| formula | space group | case | theory | remark | result |
|---|---|---|---|---|---|
| In3BiO6 | P2/m | - | ML-DFT-HSE06 | - | electronic permittivity 4.9 |
| orthorhombic Y3Sc9In6Co2N20 | Pnma | v_Sc center, optimal growth conditions for forming the defect | ML-r2SCAN with HSE06 band edges | further charges may be stable | formation energy with Fermi level in mid gap 3.9 eV |